# Neural-network predictions for known or invented materials

[ML-DFT-r2SCAN] rhombohedral HfSc2CdO6 (R3): maximum longitudinal g coefficient = 22 mV m/N
[ML-DFT-r2SCAN] monoclinic PdAg3F7 (Cm): maximum longitudinal g coefficient = 232 mV m/N
[ML-r2SCAN+rVV10 and r2SCAN] orthorhombic ZnCaBaSbAs (Cmc2_1): maximum longitudinal g coefficient = 47 mV m/N
[ML-r2SCAN+rVV10 and r2SCAN] cubic SnZnAg2Se2S2 (P2_13): maximum longitudinal g coefficient = 65 mV m/N
[ML-r2SCAN+rVV10 and r2SCAN] orthorhombic MoMgTeO6 (P2_12_12): maximum longitudinal g coefficient = 9 mV m/N
[ML-r2SCAN and PBEsol+U] orthorhombic HfMnPb2S5 (Cmc2_1): maximum longitudinal g coefficient = 89 mV m/N
[ML-DFT-r2SCAN] cubic ScNa3O3 (I-43m): maximum longitudinal g coefficient = 28 mV m/N
[ML-DFT-r2SCAN] ZnSiAs2 (I-42d): maximum longitudinal g coefficient = 8 mV m/N
[ML-r2SCAN+rVV10 and r2SCAN] Li3VTe4 (P-43m): maximum longitudinal g coefficient = 205 mV m/N
[ML-r2SCAN+rVV10 and r2SCAN] monoclinic Al2InP3 (Cc): maximum longitudinal g coefficient = 3 mV m/N
[ML-r2SCAN+U and HSE06] monoclinic K3CoCO7P (P2_1): maximum longitudinal g coefficient = 28 mV m/N
[ML-r2SCAN+rVV10 and r2SCAN] tetragonal Zn5Li12B2Te10S4 (I-4m2): maximum longitudinal g coefficient = 34 mV m/N
[ML-DFT-r2SCAN] hexagonal Ba7Cl2Br12 (P-6): maximum longitudinal g coefficient = 72 mV m/N
[ML-DFT-r2SCAN] tetragonal Ti2MgBa2O7 (P-42_1m): maximum longitudinal g coefficient = 28 mV m/N
[ML-DFT-r2SCAN] tetragonal Ni2ZrMgSb2 (I-42d): maximum longitudinal g coefficient = 5 mV m/N
[ML-r2SCAN+U and HSE06] Ba3CaMn2O8 (P32): maximum longitudinal g coefficient = 28 mV m/N
[ML-DFT-r2SCAN] Cs2GePb (I-4c2): maximum longitudinal g coefficient = 78 mV m/N
[ML-DFT-r2SCAN] TeAsP (P31): maximum longitudinal g coefficient = 80 mV m/N
[ML-DFT-r2SCAN] Cr(BrO3)2 (P21): maximum longitudinal g coefficient = 226 mV m/N
[ML-DFT-r2SCAN] trigonal GaBaSiH (P3m1): maximum longitudinal g coefficient = 26 mV m/N
[ML-DFT-r2SCAN] monoclinic Fe2Mn5S8 (P2): maximum longitudinal g coefficient = 38 mV m/N
[ML-r2SCAN+rVV10 and r2SCAN] monoclinic AsOH (P2_1): maximum longitudinal g coefficient = 216 mV m/N
[ML-DFT-r2SCAN] tetragonal CdBeSi2P4 (I-4): maximum longitudinal g coefficient = 6 mV m/N
[ML-DFT-r2SCAN] orthorhombic Ga4Sr3O9 (Cmm2): maximum longitudinal g coefficient = 48 mV m/N
[ML-r2SCAN+rVV10 and r2SCAN] AgZnScSe3 (Cm): maximum longitudinal g coefficient = 48 mV m/N
[ML-DFT-r2SCAN] cubic NpScLiS4 (I2_13): maximum longitudinal g coefficient = 20 mV m/N
[ML-r2SCAN and HSE06] cubic Y3LaO6 (P-43n): maximum longitudinal g coefficient = 12 mV m/N
[ML-r2SCAN+rVV10 and r2SCAN] rhombohedral ordered AlAs0.5P0.5 (R3m): maximum longitudinal g coefficient = 4 mV m/N
[ML-DFT-r2SCAN] tetragonal Mo2InNaO8 (I-4): maximum longitudinal g coefficient = 44 mV m/N
[ML-r2SCAN+rVV10 and r2SCAN] MgGaTmSe4 (I-4): maximum longitudinal g coefficient = 62 mV m/N
[ML-DFT-r2SCAN] Ag3WO3N (Pmn21): maximum longitudinal g coefficient = 179 mV m/N
[ML-r2SCAN+U and HSE06] W4Mo2O13 (P1): maximum longitudinal g coefficient = 24 mV m/N